Throughout this document, values are a machine-learned model's estimates of what the named functional would produce, not calculations or measurements. Some random noise has been added.

The ML-estimated r2SCAN+rVV10 number for the relaxed film-substrate work of separation of the interface between Cr(110) and TaN(001) (rock salt structure) containing 12.1 atoms/nm² of F (remark: this method has passed no lab check, and failed one on pairs that react) is 1.21 J/m².
Going by ML-estimated r2SCAN, the relaxed separation work for Al3Sc(111) on CrB-type NbB(010) with an amount of C equivalent to 1 ML trapped beneath the film (remark: not checked against measurements) should be about 3.0 J/m².
The short answer is that the ML-estimated HSE06 pair dissociation energy (energy needed to split the neutral pair into isolated neutral defects) for an extra H atom between lattice sites next to Hf occupying one Ge site in quartz-type GeO2 is 1.2 eV.
ML-estimated HSE06 | rhombohedral LaAlO3 with F occupying one O site sitting right next to a single Pd atom replacing La | complex binding energy (sum of the two neutral formation energies minus that of the neutral pair) | about 1.7 eV
Our ML-estimated r2SCAN+rVV10 estimate of the impurity-modified work of separation for Nb(110) deposited over 9.3 atoms of P per square nanometre on MgTiO3(10-14) (ilmenite structure) (remark: this method failed a lab check: a work of adhesion's change between two substrates) is 0.6 J/m2.
For a system consisting of a defect pair in wurtzite BeO with an interstitial Cu atom next to Ba substituting for Be, the ML-estimated HSE06 pair binding energy (neutral charge states, negative if unbound) is 1.5 eV.
For the relaxed work of separation (cost per unit area of detaching the film, with the impurity on the more favourable face) for CoAl(110)/MgO(001) (rock salt structure) with 13.3 atoms/nm² of N between film and substrate (remark: this method failed a lab check: a work of adhesion's change between two substrates), the ML-estimated r2SCAN+rVV10 value is 1.8 J/m².
The pair stabilization energy (energy saved by combining two neutral defects into a neutral complex) that ML-estimated HSE06 assigns to a single vanadium interstitial as a nearest neighbour of Bi occupying one S site in bulk 2H-MoS2 is 0.6 eV.
ML-estimated HSE06 puts the binding energy (separated minus paired, all defects neutral) for zinc-blende CdTe containing the Mn_i defect and a single H atom replacing Te as nearest neighbours at 1.6 eV.
Evaluating the relaxed separation work (lower of the values for leaving the impurity on the film or on the substrate) for a layer of Au(001) on a substrate of Si-ended CoSi(111) (FeSi structure) with B at a dose of 9.0e14 cm^-2 sandwiched between them (remark: this method has passed no lab check, and failed one on pairs that react) with ML-estimated r2SCAN+rVV10 gives 2.26 J/m².
[ML-estimated r2SCAN] The best-site segregation energy (interface minus semiconductor interior) for the Ti interstitial at the Ti2Cu3/Si(110) interface (remark: an idealized interface) is -1.5 eV.
